Compound & Theory & Remark & Hole barrier from the first layer into the second [eV] \\
\hline
InGaAs (In fraction 0.625)/InAsP (P fraction 0.4375) heterostructure, (110) orientation, at the in-plane lattice constant of GaSb & ML-HSE06 with spin–orbit coupling & this method failed a lab check & 0.21 \\
AlSb/InP heterostructure, (001) orientation, at the in-plane lattice constant of Al$_{0.625}$Ga$_{0.375}$Sb & ML-HSE06 with spin–orbit coupling & this method failed a lab check & 0.36 \\